Estimated by a model fitted to DFT

- gallium mononitride, Ge-on-Ga substitution neighboring an Y-on-Ga substitution: ML-predicted HSE06 hybrid DFT binding energy for neutral defects (isolated defects minus complex) 0.06 eV
- wurtzite AlN (P63mc), Sn on Al's site next to Zr on Al's site: estimated HSE06 hybrid DFT (remark: shallow levels aren't counted) (−1/−2) level relative to the valence band maximum 5.36 eV